ML-r²SCAN predicts that orthorhombic Ti$_6$MoRu$_5$ (space group Fmmm, orthorhombic) has an unscreened plasma frequency of 4.7 eV.